Estimated by a model fitted to DFT

With surrogate HSE06, we obtain for a complex of the vanadium interstitial and the Cr interstitial in monoclinic HfO2 (space group P21/c) (remark: shallow levels aren't counted) a (6+/5+) thermodynamic transition level below the conduction band edge of 4.12 eV.